## potassium gallium oxide (KGaO₂) [R3̄m]
ML-r2SCAN+rVV10 results
predicted band gap: 3.93 eV